ML-r2SCAN+rVV10 gives amorphous Sn65Ni21P14 oxide (remark: a learned potential made the glass) a ρ of 5.79 g/cm^3. ML-r2SCAN meta-GGA gives a-Ta$_{56}$Fe$_{18}$B$_{16}$P$_{10}$ (remark: a learned potential made the glass) a ρ of 13.53 g/cm^3. ML-r2SCAN+rVV10 gives amorphous P27Se73 (remark: a learned potential made the glass) a ρ of 3.82 g/cm^3. ML-r2SCAN+rVV10 predicts that melt-quenched amorphous Al$_{0.67}$Si$_{0.26}$B$_{0.07}$O$_{0.652}$N$_{0.652}$ (remark: a learned potential made the glass) has a ρ of 2.99 g/cm^3. ML-r2SCAN+rVV10 gives melt-quenched amorphous As$_{23}$Te$_{54}$Se$_{23}$ (remark: a learned potential made the glass) a ρ of 5.24 g/cm^3. ML-r2SCAN+rVV10 predicts that melt-quenched amorphous (P$_2$O$_5$)$_{0.214}$(ZrO$_2$)$_{0.351}$(HfO$_2$)$_{0.351}$(Nb$_2$O$_5$)$_{0.084}$ (remark: a learned potential made the glass) has a ρ of 5.07 g/cm^3. ML-r2SCAN+rVV10 gives melt-quenched amorphous (Ta$_2$O$_5$)$_{0.5}$(In$_2$O$_3$)$_{0.31}$(Al$_2$O$_3$)$_{0.19}$ (remark: a learned potential made the glass) a ρ of 6.98 g/cm^3. ML-r2SCAN+rVV10 predicts that melt-quenched amorphous Al$_{45}$As$_{26}$Te$_{19}$S$_{10}$ (remark: a learned potential made the glass) has a ρ of 4.15 g/cm^3. ML-r2SCAN meta-GGA gives a-Fe$_{58}$Ni$_{13}$W$_{13}$P$_{16}$ (remark: a learned potential made the glass) a ρ of 9.38 g/cm^3. ML-r2SCAN+rVV10 predicts that melt-quenched amorphous (HfO$_2$)$_{0.98}$(La$_2$O$_3$)$_{0.02}$ (remark: a learned potential made the glass) has a ρ of 9.38 g/cm^3. ML-r2SCAN+rVV10 predicts that amorphous Ta57Hf24Zr19 oxide (remark: a learned potential made the glass) has a ρ of 7.73 g/cm^3. ML-r2SCAN meta-GGA predicts that a-Co$_{66}$Fe$_{20}$P$_{14}$ (remark: a learned potential made the glass) has a ρ of 8.10 g/cm^3.